{"formula": "CsMn(CO3)F", "sg": "R-3m, no. 166", "xc": "ML-r²SCAN+U", "maximum integrated spin magnetization within an atomic sphere [μB]": 4.22}